Machine-learning estimates, not calculations

When Pd(111)/NiSi(210) is calculated with ML-predicted r2SCAN+rVV10 (remark: this method has passed no lab check, and failed one on pairs that react), the ideal work of separation is 3.92 J/m2. We ran ML-predicted r2SCAN+rVV10 on a tetragonal CuAl2(211)/cubic RbAu(110) stack (remark: this method failed a lab check: work of separation) and found that its ideal work of separation is 1.25 J/m2. We ran ML-predicted r2SCAN+rVV10 on a rhombohedral B(11-20)/cubic ZrO2(110) stack and found that its ideal work of separation is 2.73 J/m2. We ran ML-predicted r2SCAN+rVV10 on a tetragonal Cu2ZnSiTe4(001)/rhombohedral TlBiS2(10-14) stack and found that its ideal work of separation is 0.53 J/m2.